Estimates, from a fitted model

# ML-estimated lattice thermal conductivity [W m⁻¹ K⁻¹]
Li0.99Rh0.01Si2 5.4
CuLuWHf 8.1
GdZn0.96S0.04 3.22
YSiPt 3.90
LaZn2Sb2 2.50
V0.76Cr0.04NiSb 3.90
CoSb2Se 4.50
Y3SnAgO7 1.95
GeNbCo 13.8
GeBi2Se4 0.57
GeIn3SbTe7 (space group P-3m1) 0.60
MnCd2Sb2 1.15
Ca0.83Sr0.17Pd3P 1.67
Mg2.6Fe11.4P7 6.1